Estimates, from a fitted model

Each compound, then its ML-estimated volume per atom [Å³]
Zr2AlH2Pt7 is 13.9
CsInCl4 is 33
Cs10FeAs4 is 42
CrC6S6 is 22
NdCo0.98Ni0.02O3 is 10.7
Na3Fe3I2O11 (space group Pbcn) is 13.9
AgLaS2O8 is 13.0
K6AlSb3 is 37
PbZnVO(AsO4)2 is 13.1
Ce4W2O11 is 14.1
Ni0.8Zn0.2Fe2O4 is 10.4
Ba2FeN2Cl is 22
NaI0.75Cl0.25 is 31
Cs6CdO4 is 28
BaMgNd2S5 is 24
Bi2RuAuF12 is 15.0
KBrO2F2 is 17.4
Mg0.01Cd0.99Se is 28
InSnCu2 is 17.7
CsCoTiF6 (space group Fd-3m, #227) is 15.7
Fe3RuSe7 (space group C2221) is 17.3
H4FeI2.99Cl0.01N is 20
Li10PdC3N2Cl2O is 13.1
LiNi2O4P is 10.6
ReP2 is 14.4
Cs2LiTbB2O6 is 15.4
Cs3LaAl3I6Br9 is 41
TmCuP5O10 is 13.6
K3Al4As2O8F9 is 13.0
Ga2In7Sb8P is 32
MnCuCl3.9F0.1 is 23
CuNa2BO3 is 12.3